Crystal, Space group, Case, Method, Remark, Result
CaSe, P6_3/mmc, "neutral missing selenium atom, Se-rich", ML-r2SCAN, -, defect formation energy 5.10 eV
Mg4Be3Al4O13, P1, -, ML-HSE06, -, estimated energy band gap 6.82 eV
Cu(110)/BiOBr monolayer, -, -, ML-r2SCAN+rVV10 with HSE06 band edges, this method failed a lab check, electron barrier height -0.58 eV
Cr(110) on B-terminated TiB2(0001), -, -, ML-r2SCAN+rVV10, this method failed a lab check, W_sep 5.67 J m-2
BaAg2SiSeS3, Cm, -, ML-r2SCAN, -, mh* 0.52 m0
ZrIr2 in contact with Ga2AsP(001), -, -, ML-r2SCAN with HSE06 band edges, this method failed a lab check, electron barrier height 0.82 eV
YAs in contact with 3C-SiC(100), -, -, ML-r2SCAN, -, interfacial energy σ 2.39 J m-2
Fe(100)/ZrNCl monolayer, -, -, ML-r2SCAN+rVV10 with HSE06 band edges, this method failed a lab check, electron barrier height -0.09 eV